Surrogate-model predictions

Calculations on Al(111) on SrO(001) (rock salt structure) with ML-r2SCAN+rVV10 (remark: this method failed a lab check: a work of adhesion's change between two substrates) yield a work of separation (WoS) of 0.99 J/m².
Calculations on the LaGa₂ (0001)/Ti₂O (011̄1) interface with ML-r2SCAN+rVV10 yield a work of interfacial separation of 2.57 J/m².
With ML-r2SCAN+rVV10, we obtain for the Co₂AlSi₂ (0001)/LaSn₃ (100) interface a work of interfacial separation of 2.08 J/m².
With ML-r2SCAN+rVV10, we obtain for the Rh₂P (110)/Si (110) interface (remark: this method failed a lab check: work of separation) a work of interfacial separation of 3.43 J/m².
With ML-r2SCAN+rVV10, we obtain for the ZnSe₂ (100)/MgSe₂ (100) interface a work of interfacial separation of 0.75 J/m².
Calculations on the ZrRu (110)/Ba₃V₂O₈ (011̄2) interface with ML-r2SCAN+rVV10 (remark: this method failed a lab check: work of separation) yield a work of interfacial separation of 1.3 J/m².
Calculations on Pb (001) in contact with TeO₂ (101) with ML-r2SCAN+rVV10 (remark: this method failed a lab check: a work of adhesion's change between two substrates) yield a work of separation (WoS) of 0.37 J/m².
Calculations on the Pd₃Sn (111)/CaPtF₆ (112̄0) interface with ML-r2SCAN+rVV10 (remark: this method failed a lab check: work of separation) yield a work of interfacial separation of 0.8 J/m².
Calculations on the SrNb₄O₆ (001)/Nb₂Se₉ (010) interface with ML-r2SCAN+rVV10 (remark: this method failed a lab check: work of separation) yield a work of interfacial separation of 1.37 J/m².
Calculations on the CaTi₂O₄ (001)/GdAlO₃ (001) interface with ML-r2SCAN+rVV10 (remark: this method failed a lab check: work of separation) yield a work of interfacial separation of 1.89 J/m².
Calculations on the W₂C (010)/AlB2-type YSi₂ (101̄1) interface with ML-r2SCAN+rVV10 yield a work of interfacial separation of 3.59 J/m².
Calculations on the Zr₂Ni (211)/Al (100) interface with ML-r2SCAN+rVV10 yield a work of interfacial separation of 3.74 J/m².
Calculations on the AlB2-type YSi₂ (101̄0)/Cd (101̄1) interface with ML-r2SCAN+rVV10 yield a work of interfacial separation of 1.39 J/m².
Calculations on Pm-3m LaPd3(110) on Pm-3n V3Si(110) with ML-r2SCAN+rVV10 yield a work of interfacial separation of 4.32 J/m².
Calculations on Fddd TiSi2(111) on R-3m Sb2Te3(0001) with ML-r2SCAN+rVV10 (remark: this method failed a lab check: work of separation) yield a work of interfacial separation of 0.54 J/m².
Calculations on P6/mmm LaGa2(0001) on I4/m Zr5Te4(100) with ML-r2SCAN+rVV10 yield a work of interfacial separation of 1.04 J/m².
With ML-r2SCAN+rVV10, we obtain for the MgAl₂Se₄ (0001)/TlSbTe₂ (0001) interface a work of interfacial separation of 0.18 J/m².
With ML-r2SCAN+rVV10, we obtain for the AuSn (101̄1)/DyH₂ (111) interface a work of interfacial separation of 1.73 J/m².
With ML-r2SCAN+rVV10, we obtain for the HfRu (111)/Mo₂B (001) interface a work of interfacial separation of 4.92 J/m².
With ML-r2SCAN+rVV10, we obtain for the CdAs₂ (110)/BaGeO₃ (001) interface a work of interfacial separation of 0.81 J/m².
With ML-r2SCAN+rVV10, we obtain for the NbPd₃ (112)/TaSb₂ (201̄) interface a work of interfacial separation of 2.55 J/m².
Calculations on the Mn₂Au (001)/Rb₂CaH₄ (001) interface with ML-r2SCAN+rVV10 (remark: this method failed a lab check: work of separation) yield a work of interfacial separation of 0.57 J/m².
Calculations on TiN (001) in contact with B-terminated NbB₂ (0001) with ML-r2SCAN+rVV10 (remark: this method has passed no lab check, and failed one on pairs that react) yield a work of separation (WoS) of 2.08 J/m².
With ML-r2SCAN+rVV10, we obtain for I4/m Ga2Te5(100) on R3m InSe(0001) a work of interfacial separation of 0.19 J/m².